Estimates for ideal, clean interfaces

## Fm-3m PbTe(100) on Pn-3m Ag2O(100)
surrogate r²SCAN+rVV10 results
ideal work of separation: 1.5 J/m^2

## film of TaGe₂(101̄1) (P6₂22) on W₂C(010) (Pbcn)
surrogate r²SCAN+rVV10 results
ideal work of separation: 3.85 J/m^2

## film of TiAl(001) (P4/mmm) on Si₃N₄(112̄0) (P6₃/m)
surrogate r²SCAN+rVV10 results
remark: this method failed a lab check: work of separation
ideal work of separation: 4.01 J/m^2

## Fm-3m DyH2(110) on P6/mmm TiB2(10-11)
surrogate r²SCAN+rVV10 results
ideal work of separation: 2.08 J/m^2

## film of Re(0001) (P6₃/mmc) on B₁₃C₂(011̄5) (R3̄m)
surrogate r²SCAN+rVV10 results
ideal work of separation: 4.69 J/m^2

## Fm-3m TaN(100) on Fm-3m HgPo(110)
surrogate r²SCAN+rVV10 results
ideal work of separation: 1.59 J/m^2

## film of SrAgP(101̄0) (P6₃/mmc) on ZnGa₂O₄(110) (Fd3̄m)
surrogate r²SCAN+rVV10 results
ideal work of separation: 0.98 J/m^2

## film of ZnP₂(001) (P4₃2₁2) on KAlF₄(001) (P4/mbm)
surrogate r²SCAN+rVV10 results
ideal work of separation: 0.23 J/m^2

## film of AlAs(110) (F4̄3m) on CaMg₂Bi₂(0001) (P3̄m1)
surrogate r²SCAN+rVV10 results
ideal work of separation: 0.82 J/m^2

## Imma Zn2SnO4(001) [spinel (100)] on P42/nmc HgI2(001)
surrogate r²SCAN+rVV10 results
ideal work of separation: 0.43 J/m^2

## film of CuMnAs(100) (P4/nmm) on AgInO₂(112̄0) (R3̄m)
surrogate r²SCAN+rVV10 results
remark: this method failed a lab check: work of separation
ideal work of separation: 1.84 J/m^2

## film of La₂BiO₂(101) (I4/mmm) on ZrSi₂(010) (Cmcm)
surrogate r²SCAN+rVV10 results
ideal work of separation: 1.92 J/m^2

## film of Ru(0001) (P6₃/mmc) on AlAs(111)A (F4̄3m)
surrogate r²SCAN+rVV10 results
remark: this method failed a lab check: work of separation
ideal work of separation: 2.47 J/m^2

## film of Ag₃Sn(100) (Pmmn) on ZnCl₂(100) (Pna2₁)
surrogate r²SCAN+rVV10 results
remark: this method failed a lab check: work of separation
ideal work of separation: 0.62 J/m^2

## film of Zr₂Ni(211) (I4/mcm) on CdS(101̄0) (P6₃mc)
surrogate r²SCAN+rVV10 results
remark: this method failed a lab check: work of separation
ideal work of separation: 2.11 J/m^2

## film of Ti₂O₃(011̄2) (R3̄c) on TiAl₃(112) (I4/mmm)
surrogate r²SCAN+rVV10 results
ideal work of separation: 2.22 J/m^2

## I4/mcm Ta5Si3(101) on P-3m1 BaMg2Bi2(0001)
surrogate r²SCAN+rVV10 results
remark: this method failed a lab check: work of separation
ideal work of separation: 1.86 J/m^2

## film of ZrO₂(111) (Fm3̄m) on Al₂O₃(0001) (R3̄c)
surrogate r²SCAN+rVV10 results
ideal work of separation: 1.15 J/m^2

## film of LaH₂(110) (Fm3̄m) on Ca₃SnO(110) (Pm3̄m)
surrogate r²SCAN+rVV10 results
remark: this method failed a lab check: work of separation
ideal work of separation: 1.26 J/m^2

## film of Ir(111) (Fm3̄m) on VFeSb(110) (F4̄3m)
surrogate r²SCAN+rVV10 results
remark: this method failed a lab check: work of separation
ideal work of separation: 4.52 J/m^2

## film of Ti₄O₅(001) (I4/m) on PbS(100) (Fm3̄m)
surrogate r²SCAN+rVV10 results
remark: this method failed a lab check: work of separation
ideal work of separation: 1.17 J/m^2

## film of V(100) (Im3̄m) on MgAg(100) (Pm3̄m)
surrogate r²SCAN+rVV10 results
ideal work of separation: 2.55 J/m^2

## film of BaAg₅(112̄1) (P6/mmm) on MgGeN₂(010) (Pna2₁)
surrogate r²SCAN+rVV10 results
remark: this method failed a lab check: work of separation
ideal work of separation: 1.3 J/m^2

## film of CoSi(110) (P2₁3) on PtO₂(100) (Pnnm)
surrogate r²SCAN+rVV10 results
remark: this method failed a lab check: work of separation
ideal work of separation: 3.9 J/m^2